Values estimated by a neural network for possibly hypothetical materials (not calculations)

1. MgFeY$_{2}$ (1 1 2) in I4/mmm: ML-r2SCAN+rVV10 electron work function 3.35 eV
2. ThTiN$_{2}$ (0 1 0) in Pmmn: ML-r2SCAN electron work function 2.56 eV
3. DyLi₃Mn₄Pd₈(101) in P4/mmm: ML-r2SCAN electron work function 3.82 eV
4. La$_{5}$Ge$_{3}$Si (4 0 $\bar{3}$) in C2/m: ML-r2SCAN electron work function 2.90 eV